| crystal | space group | system | method | ionization energy [eV] |
|---|---|---|---|---|
| CaO | Fm-3m, cubic | (1 1 0) face, from the bulk band edges | ML-r2SCAN meta-GGA | 4.42 |
| Mg2Zn3HgS6 | C2, monoclinic | (1 1 0) face, from the bulk band edges | ML-r2SCAN meta-GGA | 6.40 |
| In2GeS2 | P-3m1, trigonal | (0001) face, from the bulk band edges | ML-HSE06 hybrid DFT | 5.70 |
| AlMg2O5 | P-1, triclinic | (0 1 -1) face, from the bulk band edges | ML-r2SCAN meta-GGA | 6.14 |